Values estimated by a neural network (not simulated directly).

[ML-HSE06] RbTaNb2O8 (Cmcm, #63): estimated Eg = 4.25 eV
[ML-HSE06] CaSnS2 (Pmc21, #26): estimated Eg = 0.82 eV
[ML-HSE06] Sr3Zn2CdWO9 (R3c, #161): estimated Eg = 3.84 eV
[ML-HSE06] C8H12O8Si (Pnma, #62): estimated Eg = 5.11 eV